Machine-learning estimates (not first-principles results).

[ML-RPBE] Au5 Be10 Pd7 (Amm2, no. 38), (001) surface: nitrogen adsorption energy calculated with the RPBE functional = 1.03 eV
[ML-r²SCAN+rVV10] CoGa(110) on an InGaP2(100) [zincblende (110)] substrate (remark: this method failed a lab check): ideal work of separation (W_sep) = 1.87 J m⁻²
[ML-PBEsol] LuHfCoGa3Al10 (P4mm): shear modulus G = 65 GPa
[ML-r²SCAN with HSE06 band edges] VNi2 on BeTe(001) (remark: this method failed a lab check): n-type Schottky barrier = 2.15 eV
[ML-r²SCAN] Au1 Nd1 Si2 (P21/m, no. 11): plasma energy ħω_p = 3.15 eV
[ML-r²SCAN] amorphous SiO2/HfO2 with an oxide layer of 50% Mo and 50% Mg (remark: a learned potential made the glass; this method failed a lab check; the HfO2 is largely crystalline): ΔVth = -0.240 V
[ML-r²SCAN+rVV10] non-crystalline ZrYON (21.8 at.% Zr, 14.5 at.% Y, 60.5 at.% O and 3.2 at.% N) (remark: a learned potential made the glass): modulus of elasticity in tension = 129 GPa
[ML-r²SCAN+rVV10] Nb(110) on SrVO3(110) (remark: this method failed a lab check): separation work = 2.60 J m⁻²
[an ML model of a dielectric-dependent hybrid+SOC] KTaO3/Ca0.5Pb0.5SnO3 on Sr0.5Ca0.5HfO3(001) (remark: this method failed a lab check): conduction band offset (Ca0.5Pb0.5SnO3 relative to KTaO3) = 0.23 eV
[ML-r²SCAN] Ge1 Te2 (Pnma, no. 62), Ge/Te site exchange, charge: 0: formation energy of a close antisite pair = 1.15 eV
[ML-HSE06] BaV3O7 (Pnma), (110) surface, from the bulk band edges: IP = 6.27 eV
[ML-DD-RSH-CAM] Ag2 S6 U1 Y2 (C2/m, no. 12), N at the S position (remark: further charges may be stable): acceptor ionization energy (0/-) = 1.23 eV
[an ML model of a learned potential] non-crystalline AlSiTaON (27.09 at.% Al, 13.14 at.% Si, 0.82 at.% Ta, 38.91 at.% O and 20.04 at.% N): ρ = 3.05 g/cm³
[ML-HSE06] Li2CuH2C5N3O (P1, no. 1): high-frequency dielectric constant = 2.82
[ML-r²SCAN] Cr1 O6 Pt1 Tc1 (P-31c, no. 163): CBM effective mass = 2.03 m₀
[ML-r²SCAN+rVV10] Au1 Br3 F3 Rh1 (Cmcm, no. 63): effective mass of a hole (m*h) = 1.81 m₀
[ML-r²SCAN] BaAu2Zn4 (I4/mmm): predicted bandgap energy = 0.00 eV
[ML-HSE06+SOC] Mg0.125Zn0.875S/In0.25Al0.75As0.3125Sb0.6875 heterojunction, coherently strained to (001)-oriented GaSb (remark: this method failed a lab check): valence band offset (Zn0.875Mg0.125S relative to In0.25Al0.75As0.3125Sb0.6875) = -1.23 eV
[ML-r²SCAN+rVV10 with HSE06 band edges] monolayer SnSe2 on Bi(01-12) (remark: this method failed a lab check): n-type Schottky barrier = 0.12 eV
[ML-r²SCAN] Ca7 Ge1 Ir8 La1 Si7 (P4/mmm, no. 123): bulk resistivity at room temperature = 35.0 μΩ-cm
[ML-r²SCAN on a learned potential's paths] Mn1 O1 (P63mc, no. 186), vacancy-mediated O self-diffusion, ion charge: -2, path: the easiest: migration energy barrier = 1.15 eV
[ML-PBEsol+U] Co1 P1 V1 (Pnma, no. 62) (remark: without LO-TO splitting): highest phonon wavenumber at q = 0 (without LO–TO splitting) = 450 cm-1
[ML-r²SCAN] Ag1 Be1 F4 Tl1 (P21/m, no. 11): shear modulus G = 10.0 GPa
[ML-r²SCAN+U] PbSiTeO6 (P312), (0001) surface, from the bulk band edges: IP = 5.40 eV